Estimated by a model fitted to DFT

formula & method & remark & work of separation [J m⁻²] \\
\hline
P6222 NbSi2(0001) on P63/mmc Nb4AlC3(0001) & ML-r2SCAN+rVV10 & - & 4.71 \\
Ta$_5$Si$_3$(110) [I4/mcm]/SrHg(111) [Pm$\bar{3}$m] stack & ML-r2SCAN+rVV10 & - & 2.15 \\
Nb$_2$C(100) [Pnma]/RbLuS$_2$(10$\bar{1}$1) [R$\bar{3}$m] stack & ML-r2SCAN+rVV10 & this method failed a lab check: work of separation & 1.34 \\
Ta(100) [Im$\bar{3}$m]/PbS(100) [Fm$\bar{3}$m] stack & ML-r2SCAN+rVV10 & this method failed a lab check: work of separation & 2.91 \\
ScRh$_3$(100) [Pm$\bar{3}$m]/Ti$_5$Se$_4$(100) [I4/m] stack & ML-r2SCAN+rVV10 & - & 2.79 \\
I4/mcm Ta2Ni(110) on Im-3m Nb(110) & ML-r2SCAN+rVV10 & - & 4.81 \\
Co(10$\bar{1}$0) [P6$_3$/mmc]/Ga(111) [Cmce] stack & ML-r2SCAN+rVV10 & - & 3.23 \\
Pt$_5$Se$_4$(001) [P2$_1$/c]/PdS(101) [P4$_2$/m] stack & ML-r2SCAN+rVV10 & this method failed a lab check: work of separation & 1.14 \\
FeCo(110) [Pm$\bar{3}$m]/Cu$_2$HgSiS$_4$(010) [Pmn2$_1$] stack & ML-r2SCAN+rVV10 & this method failed a lab check: work of separation & 1.96 \\
Sr(001) on top of ZrO$_2$(001) (baddeleyite structure) & ML-r2SCAN+rVV10 & this method failed a lab check: a work of adhesion's change between two substrates & 1.35 \\
P63/mmc Nb2GaC(0001) on Fm-3m RbH(110) & ML-r2SCAN+rVV10 & this method failed a lab check: work of separation & 1.09 \\
Ti$_3$InN(100) [Pm$\bar{3}$m]/Cu$_2$CdSiTe$_4$(001) [I$\bar{4}$2m] stack & ML-r2SCAN+rVV10 & this method failed a lab check: work of separation & 2.23 \\
ThN(100) [Fm$\bar{3}$m]/Nb$_3$Au(100) [Pm$\bar{3}$n] stack & ML-r2SCAN+rVV10 & - & 3.13 \\
P6/mmm MgB2(10-10) on Fm-3m TiC(100) & ML-r2SCAN+rVV10 & - & 4.54 \\
TaGe$_2$(10$\bar{1}$0) [P6$_2$22]/Mo$_3$Al$_2$C(110) [P4$_1$32] stack & ML-r2SCAN+rVV10 & - & 3.7 \\
IrAs$_3$(110) [Im$\bar{3}$]/RbTmS$_2$(10$\bar{1}$4) [R$\bar{3}$m] stack & ML-r2SCAN+rVV10 & - & 0.95 \\
P-3m1 Sc2C(01-11) on P42/mmc PtS(110) & ML-r2SCAN+rVV10 & this method failed a lab check: work of separation & 3.08 \\
PtO$_2$(110) [Pnnm]/Ar(111) [Fm$\bar{3}$m] stack & ML-r2SCAN+rVV10 & - & 0.18 \\
Fm-3m LaS(100) on Fm-3m LiCl(100) & ML-r2SCAN+rVV10 & this method failed a lab check: work of separation & 0.46 \\
Nb$_2$AlC(0001) [P6$_3$/mmc]/SrSe(100) [Fm$\bar{3}$m] stack & ML-r2SCAN+rVV10 & this method failed a lab check: work of separation & 1.37 \\
Pt$_2$Si$_3$(0001) [P6$_3$/mmc]/Cs$_2$Se$_3$(110) [Cmc2$_1$] stack & ML-r2SCAN+rVV10 & this method failed a lab check: work of separation & 0.65 \\
Mo$_3$Ge(100) [Pm$\bar{3}$n]/PrH$_2$(111) [Fm$\bar{3}$m] stack & ML-r2SCAN+rVV10 & - & 2.48 \\
BaAgSb(10$\bar{1}$0) [P6$_3$/mmc]/MoTe$_2$(0001) [P6$_3$/mmc] stack & ML-r2SCAN+rVV10 & - & 0.54 \\
LiGa(100) [Fd$\bar{3}$m]/Sr(10$\bar{1}$0) [P6$_3$/mmc] stack & ML-r2SCAN+rVV10 & - & 1.18 \\